Neural-network predictions for real and hypothetical materials.

At the ML-r²SCAN on a learned potential's paths level, Scᵢ migration in YSc₃Ni₄ (R3̄m) (path: the easiest) shows an activation energy for migration of 0.5 eV.

According to ML-r²SCAN+rVV10 with HSE06 band edges, cubic CoSi₂ (111) on top of rhombohedral KSmS₂ (0001) (remark: this method failed a lab check; 4f levels left out) has a barrier height ΦBn of 2.9 eV.

At the ML-DD-RSH-CAM level, a Sb_Se center in Th₂Se₅ (Pbcn) (remark: further charges may be stable) shows an acceptor ionization energy (0/-1) of 0.1 eV.

At the ML-r2SCAN level, SmPO₄ (I4₁/a) (remark: without LO-TO splitting) shows a highest Γ-point phonon frequency of 1039 cm⁻¹.

According to ML-HSE06 + spin-orbit coupling, In0.6875Al0.1875Ga0.125As/Hg0.4375Zn0.5625Te on CdSe0.4375Te0.5625(001) (remark: this method failed a lab check) has a barrier height for holes going from In₀.₆₈₇₅Al₀.₁₈₇₅Ga₀.₁₂₅As to Hg₀.₄₃₇₅Zn₀.₅₆₂₅Te of 0.0 eV.

At the ML-r²SCAN+rVV10 level, cubic GaN (110)/tetragonal TaTe₄ (100) (remark: this method failed a lab check) shows a work per unit area to separate the interface into two free surfaces of 0.5 J m-2.

At the ML-r²SCAN, from the Fermi surface level, Hf₂La₄C₅ (R3̄m) shows a mean intraband plasma frequency of 1.9 eV.

At the ML-r²SCAN+rVV10 level, amorphous 80Al₂O₃·20Nb₂O₅ (remark: a learned potential made the glass) shows an elastic modulus (E) of 145 GPa.

According to ML-HSE06 + spin-orbit coupling, the In₀.₀₆₂₅Al₀.₉₃₇₅As–Si₀.₉₃₇₅Sn₀.₀₆₂₅ heterointerface grown on GaAs(001) (remark: this method failed a lab check) has a barrier height for electrons going from In₀.₀₆₂₅Al₀.₉₃₇₅As to Si₀.₉₃₇₅Sn₀.₀₆₂₅ of -0.5 eV.

According to ML-r²SCAN+U, Hf₄Ti₂Zn₃O₁₂ (I4₁/a) has a direction-averaged coefficient of linear thermal expansion (CLTE) at 300 K of 6 10⁻⁶/K.

At the ML-r²SCAN+rVV10 level, BaSr5S6 (Cm) shows a hole eff. mass of 1.0 mₑ.

At the ML-HSE06 level, amorphous 59La₂O₃·41Al₂O₃ (remark: a learned potential made the glass) shows an estimated E_gap (incl. tail states) of 5.0 eV.